| Compound | Space group | System | Method | Remark | Result |
|---|---|---|---|---|---|
| orthorhombic FrBO2 | No. 62 | substitutional F impurity at the O site (F_O) | ML-HSE06 hybrid DFT | further charges may be stable | acceptor level (0/-1) above Ev 4.66 eV |
| junction between In0.8125Ga0.1875As0.875Sb0.125 and Zn0.125Cd0.1875Mg0.6875Se on a (001) GaSb substrate | - | - | ML-HSE06 + SOC | this method failed a lab check | valence-band edge of In0.8125Ga0.1875As0.875Sb0.125 above that of Zn0.125Cd0.1875Mg0.6875Se 1.45 eV |
| junction between Si0.6875Ge0.28125Sn0.03125 and Mg0.8125Zn0.1875Se on a (001) Si0.3125Ge0.6875 substrate | - | - | ML-HSE06 + SOC | this method failed a lab check | valence-band edge of Si0.6875Ge0.28125Sn0.03125 above that of Zn0.1875Mg0.8125Se 1.64 eV |
| rhombohedral MgNi4Fe2O8 | No. 160 | - | ML-r²SCAN+U | - | G 81 GPa |
| amorphous lanthanum scandium silicon oxynitride (La0.39Sc0.38Si0.23O0.965N0.433) | - | - | an ML model of a learned potential | - | density 4.80 g/cm^3 |
| cubic Zr7ReN8 | No. 225 | - | ML-r2SCAN meta-GGA | - | ρ(300 K) 40.9 uOhm cm |
| junction between GaSb0.375As0.625 and Al0.0625Ga0.9375As0.1875Sb0.8125 on a (001) InSb substrate | - | - | ML-HSE06 + SOC | this method failed a lab check | conduction-band edge of Al0.0625Ga0.9375As0.1875Sb0.8125 above that of GaAs0.625Sb0.375 0.44 eV |
| cubic Ta2Os6C | No. 225 | - | ML-r2SCAN meta-GGA | - | unscreened plasma frequency 4.91 eV |
| PtS2 monolayer/NbS2 | - | - | ML-r²SCAN+rVV10 with HSE06 band edges | this method failed a lab check | n-type Schottky barrier height 1.78 eV |
| junction between Pb0.5Ca0.5HfO3 and Ca0.5Ba0.5TiO3 on a (001) PbHf0.25Sn0.75O3 substrate | - | - | an ML model of a dielectric-dependent hybrid + SOC | this method failed a lab check | valence-band edge of Ca0.5Pb0.5HfO3 above that of Ba0.5Ca0.5TiO3 0.65 eV |
| CuCa(SO4)2 | P21/c | - | ML-r2SCAN meta-GGA | - | incompressibility 60 GPa |
| HfNBr homobilayer | - | - | ML-r²SCAN+rVV10 | this method failed a lab check | W_sep 0.254 J/m^2 |
| monoclinic silver sulfite | No. 14 | substitutional Cd impurity at the Ag site (Cd_Ag), at the defect's most favorable μ limit | ML-r²SCAN with HSE06 band edges | further charges may be stable | defect formation energy with EF halfway between the VBM and CBM 1.90 eV |
| BP(001) with a VIr3 overlayer | - | - | ML-r2SCAN meta-GGA | - | energy per unit interface area 1.66 J/m^2 |
| amorphous Y52C30N18 oxide | - | - | ML-r²SCAN+rVV10 | a learned potential made the glass | density 4.56 g/cm^3 |
| monoclinic MoMnC | No. 14 | - | ML-r2SCAN meta-GGA | - | plasma energy ħω_p (r2SCAN) 2.10 eV |
| rhombohedral Rh2Ge3Te3 | No. 148 | substitutional F impurity at the Te site (F_Te) | ML-r²SCAN with HSE06 band edges | further charges may be stable | donor level (+1/0) above Ev 0.58 eV |
| PbSe(100)/RuTe2(111), lattice match 2 | - | - | ML-r²SCAN+rVV10 | this method failed a lab check | ideal work of separation 0.72 J/m^2 |
| a-Sc0.95Si0.05O1.52 | - | - | ML-r²SCAN+rVV10 | a learned potential made the glass | elastic modulus (E) 135 GPa |
| triclinic Ba3FeGe2N6 | No. 2 | - | ML-HSE06 hybrid DFT | - | predicted energy gap 1.63 eV |
| junction between β-Al1.25In0.25Ga0.5O3 and β-Ga1.5Al0.5O3 on a (−201) β-Al1.5In0.25Ga0.25O3 substrate | - | - | an ML model of a dielectric-dependent hybrid + SOC | this method failed a lab check | conduction-band edge of β-Al0.5Ga1.5O3 above that of β-Al1.25In0.25Ga0.5O3 -0.41 eV |
| orthorhombic RbTl | No. 70 | (010)-oriented surface | ML-r2SCAN meta-GGA | - | electron work function 1.97 eV |
| hexagonal YSc4Al5N10 | No. 194 | - | ML-r2SCAN meta-GGA | without LO-TO splitting | highest optical phonon frequency at Γ 859 cm^-1 |
| TaB2(0001)/PdAs2(110) | - | - | ML-r²SCAN+rVV10 | this method failed a lab check | ideal work of separation 3.56 J/m^2 |
| trigonal GeSiN2 | No. 156 | 300 K | ML-r2SCAN meta-GGA | - | phonon thermal conductivity of the isotopically pure crystal 92 W/m-K |
| C12H8Cl2N4Ni | Fdd2 | - | ML-r²SCAN+rVV10 | - | conduction-band effective mass 5.3 m_0 |
| GaP(110) with a Zr2Pd overlayer | - | - | ML-r2SCAN meta-GGA | - | energy per unit interface area -0.57 J/m^2 |
| monoclinic calcium pentafluoroaluminate | No. 15 | - | ML-r2SCAN meta-GGA | - | conduction-band effective mass 0.58 m_0 |
| a-Ta0.79Zr0.17Hf0.04O2.4 | - | - | ML-r²SCAN with HSE06's shift | a learned potential made the glass; this method failed a lab check | predicted optical band gap (Tauc) 4.70 eV |
| monoclinic V9Mn2 | No. 12 | - | ML-r2SCAN meta-GGA | - | unscreened plasma frequency 4.69 eV |
| 3C-SiC(110) with a Sn overlayer | - | - | ML-r²SCAN with HSE06 band edges | this method failed a lab check | n-type Schottky barrier height 0.59 eV |
| monolayer ZrSe2 on PdTe2 | - | - | ML-r²SCAN+rVV10 with HSE06 band edges | this method failed a lab check | n-type Schottky barrier height 0.26 eV |